{"formula": "Ca2BN2F", "sg": "Pnma", "case": "V_B defect", "xc": "ML-DFT-HSE06", "remark": "further charges may be stable", "transition level above valence band (+1/0) [eV]": 2.69}
{"formula": "AcAg2Bi2", "sg": "P4/nmm", "xc": "ML-DFT-r2SCAN", "predicted band gap [eV]": 0.00}
{"formula": "LaAg2BiO2Se2", "sg": "P4mm", "xc": "ML-DFT-r2SCAN", "hole mass [m_e]": 1.00}
{"formula": "Ca2LaTaO6", "sg": "R-3", "xc": "ML-DFT-r2SCAN", "hole mass [m_e]": 2.75}
{"formula": "TaN(10-10) (P-6m2) grown on GeTe(11-20) (R3m)", "xc": "ML-r2SCAN+rVV10", "remark": "this method failed a lab check", "work of separation [J/m²]": 0.56}
{"formula": "Mg3(TeO3)2Br2", "sg": "C2/m", "xc": "ML-r2SCAN+rVV10", "shear modulus [GPa]": 21.6}
{"formula": "amorphous Hf-La-Y-O (cation ratio Hf:La:Y = 49:42:9)", "xc": "ML-DFT-r2SCAN", "remark": "a learned potential made the glass", "static dielectric constant": 21.8}
{"formula": "Re(10-10) (P63/mmc) on a MoTe2(0001) (P63/mmc) substrate", "xc": "ML-r2SCAN+rVV10 with HSE06 band edges", "remark": "this method failed a lab check", "electron barrier [eV]": 0.45}
{"formula": "amorphous Al-Si-B-Ca-O (cation ratio Al:Si:B:Ca = 32:30:21:17)", "xc": "ML-r2SCAN+rVV10", "remark": "a learned potential made the glass", "density [g/cm³]": 2.55}
{"formula": "KRb2Mg3P3", "sg": "C2", "xc": "ML-r2SCAN+rVV10", "hole mass [m_e]": 1.25}
{"formula": "RbCdBr3", "sg": "Cmcm", "xc": "ML-r2SCAN+rVV10", "mean electron mass [electron masses]": 0.37}
{"formula": "amorphous Si27.2Y12.2O36.4N24.2", "xc": "ML-DFT-HSE06", "remark": "a learned potential made the glass", "predicted gap with tail states [eV]": 4.43}
{"formula": "amorphous Hf41La39Ca14Ba6 oxide", "xc": "ML-r2SCAN+rVV10", "remark": "a learned potential made the glass", "Young's modulus [GPa]": 92}
{"formula": "HfTi5N5", "sg": "C2/m", "xc": "ML-DFT-r2SCAN", "resistivity at 300 K [μΩ cm]": 43.9}
{"formula": "Pmn21 Cu2ZnSiS4(010) on Pm-3m BaSnO3(100), fit 2", "xc": "ML-r2SCAN+rVV10", "remark": "this method failed a lab check", "work of separation [J/m²]": 0.69}
{"formula": "AlAsP (P fraction 0.0625)/InAlAs (In fraction 0.0625) interface, (001) orientation, at the in-plane lattice constant of InP", "xc": "ML-HSE06+SOC", "remark": "this method failed a lab check", "electron barrier from the first layer into the second [eV]": 0.08}
{"formula": "Sc2Hf6N7", "sg": "Fm-3m", "case": "V_Hf (q = 0) defect, Hf-rich", "xc": "ML-DFT-r2SCAN", "defect formation energy [eV]": 2.24}
{"formula": "Zr2Ag3(105) slab", "sg": "P4/nmm", "xc": "ML-r2SCAN+rVV10", "surface energy [J/m²]": 1.78}
{"formula": "Tb(10-10) (P63/mmc) on a SiSe2(010) (Ibam) substrate", "xc": "ML-r2SCAN+rVV10 with HSE06 band edges", "remark": "this method failed a lab check; 4f levels left out", "electron barrier [eV]": 0.95}
{"formula": "ErAs on ZnTe(110)", "xc": "ML-DFT-r2SCAN", "interface energy [J/m²]": 0.23}
{"formula": "Tl(10-10)/1L BiOCl contact", "xc": "ML-r2SCAN+rVV10 with HSE06 band edges", "remark": "this method failed a lab check", "electron barrier [eV]": -0.38}
{"formula": "amorphous Bi53La24Ga14Ca9 oxide", "xc": "ML-r2SCAN+rVV10", "remark": "a learned potential made the glass", "Young's modulus [GPa]": 50.4}
{"formula": "Sr5Cr2N7", "sg": "P-1", "xc": "ML-DFT-r2SCAN", "static permittivity": 15.2}
{"formula": "Hf3O3P2", "sg": "Cm", "case": "P_i defect", "xc": "ML-DFT-HSE06", "remark": "further charges may be stable", "transition level above valence band (0/-1) [eV]": 1.03}